Values estimated by a neural network:

With ML-r2SCAN meta-GGA, we obtain for trigonal LuVPd3Au2 in P-3m1 a resistivity times mean free path along best axis of 15.1 ×10⁻¹⁶ Ω m².

Calculations on Hf4In2CP in P-3m1 with ML-r2SCAN meta-GGA yield a resistivity times mean free path along best axis of 17.7 ×10⁻¹⁶ Ω m².